{"formula": "trigonal PtCs3As4", "sg": "P-31m", "xc": "ML-DFT-HSE06", "reflectance below the gap": 0.200}
{"formula": "trigonal Fr2GeF6", "sg": "P-3m1", "xc": "ML-DFT-r2SCAN", "cohesive energy with spin-orbit coupling [eV/atom]": 4.18}
{"formula": "orthorhombic Cr2MgO4", "sg": "Pmmn", "case": "300 K", "xc": "ML-r2SCAN+U", "lattice thermal conductivity in 100 nm grains [W/(m K)]": 15.3}
{"formula": "Ti6MnSr2", "sg": "P-62m", "xc": "ML-DFT-r2SCAN", "Poisson ratio": 0.284}
{"formula": "tetragonal ZnAl5Co4", "sg": "P4/mmm", "xc": "ML-DFT-r2SCAN", "size of the spin polarisation at Fermi level [%]": 0.5}
{"formula": "rhombohedral NiCuAlP2S8", "sg": "R3", "case": "300 K", "xc": "ML-DFT-r2SCAN", "frequency below which heat is carried (50%) [cm-1]": 43.8}
{"formula": "rhombohedral Cd15Ag2Ca2", "sg": "R-3m", "xc": "ML-DFT-r2SCAN", "elastic constant (C13) [GPa]": 38}
{"formula": "rhombohedral CrCa3O6", "sg": "R-3", "xc": "ML-DFT-r2SCAN", "electron polaron binding [meV]": 240}
{"formula": "trigonal B2W3O12", "sg": "P321", "xc": "ML-DFT-r2SCAN", "largest longitudinal e [C/m²]": 0.18}
{"formula": "NdCo4Sn12", "sg": "Im-3", "xc": "ML-DFT-r2SCAN", "interband ε2 (1.5 eV)": 39.2}
{"formula": "W5Si3(110) (I4/mcm) on YB6(111) (Pm-3m)", "xc": "ML-r2SCAN+rVV10", "contact potential [eV]": 0.41}
{"formula": "cubic ScLiCs2F6", "sg": "Fm-3m", "xc": "ML-r2SCAN shifted to the HSE06 gap", "refractive index at 589 nm": 1.53}